In0.0625Al0.9375P/In0.25Al0.75As0.3125P0.6875 on GaAs(001) by ML-HSE06 with spin–orbit coupling (remark: this method failed a lab check) => VBM of In₀.₀₆₂₅Al₀.₉₃₇₅P relative to In₀.₂₅Al₀.₇₅As₀.₃₁₂₅P₀.₆₈₇₅ -0.18 eV
InₓAl₁₋ₓAs (x = 0.3125)–InₓAl₁₋ₓP (x = 0.8125) heterointerface on GaSb(001) by ML-HSE06 with spin–orbit coupling (remark: this method failed a lab check) => VBM of In₀.₃₁₂₅Al₀.₆₈₇₅As relative to In₀.₈₁₂₅Al₀.₁₈₇₅P 0.16 eV
germanium–MgS₁₋ₓTeₓ (x = 0.6875) heterointerface on InP(110) by ML-HSE06 with spin–orbit coupling (remark: this method failed a lab check) => VBM of Ge relative to MgS₀.₃₁₂₅Te₀.₆₈₇₅ 1.38 eV
InₓGa₁₋ₓAs (x = 0.3125)–InₓGa₁₋ₓAs (x = 0.5) heterointerface on GaAs(001) by ML-HSE06 with spin–orbit coupling (remark: this method failed a lab check) => VBM of In₀.₃₁₂₅Ga₀.₆₈₇₅As relative to In₀.₅Ga₀.₅As -0.05 eV
InAs₁₋ₓPₓ (x = 0.6875)–GaAs₁₋ₓSbₓ (x = 0.875) heterointerface on InP(001) by ML-HSE06 with spin–orbit coupling (remark: this method failed a lab check) => VBM of InAs₀.₃₁₂₅P₀.₆₈₇₅ relative to GaAs₀.₁₂₅Sb₀.₈₇₅ -0.96 eV
Ge/Al0.25Ga0.75As0.6875Sb0.3125 on GaAs(001) by ML-HSE06 with spin–orbit coupling (remark: this method failed a lab check) => VBM of Ge relative to Al₀.₂₅Ga₀.₇₅As₀.₆₈₇₅Sb₀.₃₁₂₅ 0.26 eV
GaAs₁₋ₓPₓ (x = 0.875)–GaAs₁₋ₓPₓ (x = 0.5625) heterointerface on GaAs(110) by ML-HSE06 with spin–orbit coupling (remark: this method failed a lab check) => VBM of GaAs₀.₁₂₅P₀.₈₇₅ relative to GaAs₀.₄₃₇₅P₀.₅₆₂₅ -0.10 eV
In₀.₉₃₇₅Al₀.₀₆₂₅As₀.₆₈₇₅Sb₀.₃₁₂₅–Zn₀.₃₁₂₅Mg₀.₆₈₇₅S₀.₂₅Se₀.₇₅ heterointerface on GaSb(110) by ML-HSE06 with spin–orbit coupling (remark: this method failed a lab check) => VBM of In₀.₉₃₇₅Al₀.₀₆₂₅As₀.₆₈₇₅Sb₀.₃₁₂₅ relative to Zn₀.₃₁₂₅Mg₀.₆₈₇₅S₀.₂₅Se₀.₇₅ 1.75 eV
Zn₀.₇₅Mg₀.₂₅S₀.₅Se₀.₅–InₓAl₁₋ₓP (x = 0.25) heterointerface on GaAs₀.₈₇₅P₀.₁₂₅(001) by ML-HSE06 with spin–orbit coupling (remark: this method failed a lab check) => VBM of Zn₀.₇₅Mg₀.₂₅S₀.₅Se₀.₅ relative to In₀.₂₅Al₀.₇₅P -0.60 eV
silicon–AlₓGa₁₋ₓAs (x = 0.6875) heterointerface on GaAs₀.₆₈₇₅Sb₀.₃₁₂₅(001) by ML-HSE06 with spin–orbit coupling (remark: this method failed a lab check) => VBM of Si relative to Al₀.₆₈₇₅Ga₀.₃₁₂₅As 0.29 eV
aluminum arsenide–InₓAl₁₋ₓP (x = 0.0625) heterointerface on Ge(110) by ML-HSE06 with spin–orbit coupling (remark: this method failed a lab check) => VBM of AlAs relative to In₀.₀₆₂₅Al₀.₉₃₇₅P 0.34 eV
Al0.6875Ga0.3125Sb/In0.125Ga0.875P on InP(001) by ML-HSE06 with spin–orbit coupling (remark: this method failed a lab check) => VBM of Al₀.₆₈₇₅Ga₀.₃₁₂₅Sb relative to In₀.₁₂₅Ga₀.₈₇₅P 0.65 eV
In0.5Ga0.5As/MgSe on AlAs0.5625P0.4375(001) by ML-HSE06 with spin–orbit coupling (remark: this method failed a lab check) => VBM of In₀.₅Ga₀.₅As relative to MgSe 1.92 eV
AlₓGa₁₋ₓAs (x = 0.5)–InₓAl₁₋ₓP (x = 0.125) heterointerface on GaAs(110) by ML-HSE06 with spin–orbit coupling (remark: this method failed a lab check) => VBM of Al₀.₅Ga₀.₅As relative to In₀.₁₂₅Al₀.₈₇₅P 0.60 eV
Si₁₋ₓGeₓ (x = 0.5)–InₓGa₁₋ₓAs (x = 0.1875) heterointerface on Ge(110) by ML-HSE06 with spin–orbit coupling (remark: this method failed a lab check) => VBM of Si₀.₅Ge₀.₅ relative to In₀.₁₈₇₅Ga₀.₈₁₂₅As 0.14 eV
In0.375Al0.625Sb/In0.5625Ga0.4375Sb on In0.5Ga0.5Sb(001) by ML-HSE06 with spin–orbit coupling (remark: this method failed a lab check) => VBM of In₀.₃₇₅Al₀.₆₂₅Sb relative to In₀.₅₆₂₅Ga₀.₄₃₇₅Sb -0.28 eV